compound & symmetry & functional & energy width ΔE of the hyperbolic window [eV] \\
\hline
SrPtBi & I4_1md & ML-r2SCAN+rVV10 & 0.000 \\
Sr3NiAl8 & P3m1 & ML-DFT (r2SCAN) & 0.000 \\
SrGa15Fe2Cu6Ag2 & P4/mmm & ML-DFT (r2SCAN) & 0.000 \\
TbNiAl4 & Cmcm & ML-DFT (r2SCAN) & 0.000 \\
CrRh2Pt & P4/mmm & ML-DFT (r2SCAN) & 0.000 \\
Y5Cu4Pd & P4/mmm & ML-DFT (r2SCAN) & 0.000 \\
Ba2Rh2In & Immm & ML-DFT (r2SCAN) & 0.000 \\
Y8GaSb3Te4 & R-3m & ML-r2SCAN+rVV10 & 0.000 \\
WAu4 & R-3m & ML-DFT (r2SCAN) & 0.000 \\
Y3MnZn4Sn4Pt12 & I4mm & ML-DFT (r2SCAN) & 0.000 \\
Ba4In2N & I4_1/amd & ML-DFT (r2SCAN) & 0.002 \\
YSc3Co3Ni2Os9 & Pmmm & ML-DFT (r2SCAN) & 0.000 \\
PdCu6Ge & P-6m2 & ML-DFT (r2SCAN) & 0.000 \\
MnNbAgMo & Cmmm & ML-DFT (r2SCAN) & 0.000 \\
Sc2In4Sn3 & C2/m & ML-DFT (r2SCAN) & 0.000 \\
K2Pd9Al & Cmmm & ML-DFT (r2SCAN) & 0.000 \\
Sr3MgIn2 & P4/mmm & ML-DFT (r2SCAN) & 0.000 \\
SrZr12 & I4/mmm & ML-DFT (r2SCAN) & 0.000 \\
Pd8AsSe2 & C2/m & ML-DFT (r2SCAN) & 0.000 \\
HfIr4Zn5 & P4/mmm & ML-DFT (r2SCAN) & 0.000 \\
W2PtS5 & Cmcm & ML-r2SCAN+rVV10 & 0.003 \\
Ni6SiP4 & P-6m2 & ML-DFT (r2SCAN) & 0.000 \\
SrCa5Mg4MnCu2 & Cmmm & ML-DFT (r2SCAN) & 0.000 \\
Al2AgAu9 & P4/mmm & ML-DFT (r2SCAN) & 0.000 \\